These calculated values have been blurred a little, so none is exact

compound & space group & case & theory & remark & result \\
\hline
quartz (silicon dioxide) & P3$_{2}$21, #154 & pair made of an interstitial Cu atom and Hf at the Si position & approximate HSE06 & - & association energy for Hf$_{Si}^{0}$ + Cu$_{i}^{+1}$ -> (Hf$_{Si}$–Cu$_{i}$)$^{+1}$ (energy released on pairing) 0.55 eV \\
cubic yttria & - & pair made of the Y vacancy and Zr at the Y position & approximate HSE06 & the host may rearrange around Zr_Y–v_Y(+1) & association energy for Zr$_{Y}^{+1}$ + V$_{Y}^{0}$ -> (Zr$_{Y}$–V$_{Y}$)$^{+1}$ (energy released on pairing) 0.25 eV \\